A fitted model's guesses for materials that may not exist (not simulated directly):

When ErS deposited on c-BN(001) is calculated with ML-r2SCAN, the interfacial energy is 3.10 J m⁻².
We ran ML-r²SCAN+rVV10 with HSE06 band edges on Fe(110) on YF3(010) (β-YF3 structure) and found that its n-type SBH is 3.59 eV.
When the (010) surface plane of Sc3Co2Mg3 in Cmcm, #63 is calculated with ML-r2SCAN, the *H2O adsorption energy ΔE from r2SCAN is -0.73 eV.
When the (100) surface plane of Hf14In8Tc14Sb5Ru2 in Im-3m, #229 is calculated with ML-r2SCAN, the energy of hydrogen adsorption with the regularized-restored SCAN (r²SCAN) functional is -0.88 eV.
When C3H3O3N3 in C2/c, #15 is calculated with ML-r²SCAN+rVV10, the shear modulus G is 8.0 GPa.
When VSi2 deposited on diamond(110) is calculated with ML-r2SCAN, the interfacial energy is 4.06 J m⁻².
We ran ML-r²SCAN+rVV10 on amorphous Ta53Hf29Ti13Zr5 oxide (remark: a learned potential made the glass) and found that its ρ is 7.63 g/cm³.
We ran ML-r2SCAN on Pd2AuGa4 in C2/m, #12 and found that its shear modulus G is 30.3 GPa.
When a-Ge0.34Se0.29As0.22Si0.15 is calculated with an ML model of a learned potential, the ρ is 4.32 g/cm³.
When a Zr_Y center in Y3IrO6 in R-3, #148 is calculated with ML-DD-RSH-CAM (remark: further charges may be stable), the (+1/0) thermodynamic transition level above the valence band edge is 3.04 eV.
We ran ML-r2SCAN on a neutral Va_Ge center in BaAuInGe2 in I4mm, #107 (Ge-rich) and found that its formation energy E_f is 0.67 eV.
When a neutral O vacancy in Hf7Ti2O9 in P-62m (O-rich) is calculated with ML-r2SCAN, the formation energy E_f is 5.57 eV.
When SnCoTePt in P4mm is calculated with ML-r2SCAN, the estimated band gap is 0.00 eV.
When NaInP2S6 in Fdd2, #43 is calculated with ML-r²SCAN+rVV10, the m_h is 3.7 m₀.
We ran ML-r²SCAN+rVV10 on amorphous Fe62Ni38 oxynitride with 6% N (remark: a learned potential made the glass) and found that its ρ is 5.52 g/cm³.
We ran ML-r²SCAN+U on V5Cr4Ni6Ag3Ir2F40 in P21/c, #14 and found that its electron band mass is 16.1 m₀.
When a-Zr0.43Al0.29Hf0.28Ox is calculated with ML-r²SCAN+rVV10 (remark: a learned potential made the glass), the modulus of elasticity is 146 GPa.
We ran ML-HSE06 + spin-orbit coupling on In0.1875Ga0.8125N/Al0.1875Ga0.8125N on Mg0.0625Zn0.9375O(0001) (remark: this method failed a lab check) and found that its conduction band offset (Al0.1875Ga0.8125N relative to In0.1875Ga0.8125N) is 0.66 eV.
We ran ML-r²SCAN+rVV10 with HSE06 band edges on Na(110) on a scheelite-structured CaWO4(001) substrate and found that its n-type SBH is 0.43 eV.
When Ir(111) on a rock salt-structured BaO(001) substrate is calculated with ML-r²SCAN+rVV10 with HSE06 band edges, the n-type SBH is 2.08 eV.
We ran ML-r²SCAN+rVV10 on amorphous hafnium scandium magnesium oxynitride (Hf0.54Sc0.33Mg0.13O1.198N0.338) (remark: a learned potential made the glass) and found that its ρ is 7.31 g/cm³.
We ran ML-r²SCAN and HSE06 on CsOsF6 in R-3, #148 and found that its static ε_r is 4.87.
When the In0.9375Ga0.0625As0.9375Sb0.0625/AlxGa1−xSb (x = 0.375) heterojunction, coherently strained to (110)-oriented In0.1875Al0.25Ga0.5625As is calculated with ML-HSE06 + spin-orbit coupling (remark: this method failed a lab check), the valence band offset (In0.9375Ga0.0625As0.9375Sb0.0625 relative to Al0.375Ga0.625Sb) is -0.49 eV.
We ran ML-r²SCAN+rVV10 on amorphous aluminum yttrium strontium oxynitride (Al0.48Y0.32Sr0.2O1.162N0.158) (remark: a learned potential made the glass) and found that its modulus of elasticity is 103 GPa.